Estimates, from a fitted model

Columns: ML-estimated formation enthalpy [eV/atom]; ML-estimated volume per atom [Å³ per atom]; ML-estimated bulk modulus B [GPa]
Sm₄Te₂SO₇ -2.8 17.46 83
GeF₃ -2.4 14.84 24.2
CuSb₂ -0.03 22.9 71
Zn₃In₈HgSe₁₆ -0.67 27.0 37.1
TlCoRh2 (I4/mmm) 0.00 14.83 173
YbCr₄Sb₉ -0.24 22.6 76
PtI -0.12 26.6 34.9
V₂Ba₂S₇ -1.5 23.9 33.1